Estimated by a model fitted to DFT

| Compound | Method | Remark | W_sep [J/m²] |
|---|---|---|---|
| Mg (10-10) (P6_3/mmc)/YIr2 (111) (Fd-3m) | surrogate r²SCAN+rVV10 | - | 2.87 |
| YbPd (111) (Pm-3m)/TiGe2 (001) (Fddd) | surrogate r²SCAN+rVV10 | - | 2.75 |
| I222 Ag2BaSnSe4(001) on Fm-3m SrO(100) | surrogate r²SCAN+rVV10 | - | 0.45 |
| BaWO4 (101) (I4_1/a)/HfO2 (010) (Pbca) | surrogate r²SCAN+rVV10 | - | 0.97 |
| Pm-3m ThRh3(110) on P42/mnm SnO2(100) | surrogate r²SCAN+rVV10 | this method failed a lab check: work of separation | 2.87 |
| Cu2SnS3 (010) (Cc)/Gd3NbO7 (100) (Cmcm) | surrogate r²SCAN+rVV10 | - | 1.69 |
| Mg4Ta2O9 (0001) (P-3c1)/KLaS2 (0001) (R-3m) | surrogate r²SCAN+rVV10 | - | 0.71 |
| Sn (110) (I4_1/amd)/Hf2Si (101) (I4/mcm) | surrogate r²SCAN+rVV10 | - | 2.7 |
| HfSiS (001) (P4/nmm)/4H SiC (11-20) | surrogate r²SCAN+rVV10 | this method failed a lab check: work of separation | 0.32 |
| Pt (111)/Sr2TiO4 (001) interface | surrogate r²SCAN+rVV10 | this method failed a lab check: a work of adhesion's change between two substrates | 1.18 |
| P6/mmm MgB2(10-11) on Fm-3m LaSe(100) | surrogate r²SCAN+rVV10 | - | 1.29 |
| TiB2 (0001) (P6/mmm)/Nb3Sn (100) (Pm-3n) | surrogate r²SCAN+rVV10 | - | 4.49 |